Surrogate-model predictions for real and hypothetical materials

ML-GW (G₀W₀@HSE06) predicts that NASICON-type potassium zirconium phosphate has a predicted band gap of 8.4 eV.